Estimates, from a fitted model

Columns: ML-estimated elastic constant C44 [GPa]; ML-estimated atomic volume [Å³]; ML-estimated room-temperature thermal conductivity [W/(m K)]; ML-estimated T_m [kelvin]; ML-estimated bulk modulus [GPa]
Hf1.9Ho0.1Hg | 64 21.6 12.7 1800 113
Ni2TbP2C | 80 13.23 13.5 1600 157
CeRuIn5 | 44 23.1 26.3 1400 82
Ni2Sn | 46 13.53 29.7 1300 156
PbMg0.4Nb0.6O3 | 70 13.20 1.47 1500 107
LaN0.9306As0.0094 | 64 18.59 4.39 2300 120
CaSc2 | 24 30.2 26.8 1300 38.1
Ti0.72Ce0.28O2 | 69 11.72 3.44 1900 162